Machine-learning estimates, not calculations

## monoclinic HfO2 (P21/c), Al on Hf's site next to B on Hf's site
estimated HSE06 results
remark: shallow levels aren't counted
-2/-3 level relative to the VBM: 5.53 eV

## α-Al2O3, Cl on O's site next to P on O's site
estimated HSE06 results
remark: shallow levels aren't counted
energy of the +6/+5 transition above the valence band top: 0.35 eV

## 3C-carborundum, pair made of Si-site P and Si-site vanadium
ML-estimated DFT-HSE06 results
remark: shallow levels aren't counted
(+1/+2) defect level above the top of the valence band: 0.54 eV